Neural-network predictions (not simulated directly)

Formula & Space group & Method & Ionization potential (IP) [eV] \\
\hline
GeSeO(100) & No. 14 & ML-DFT-r2SCAN & 6.6 \\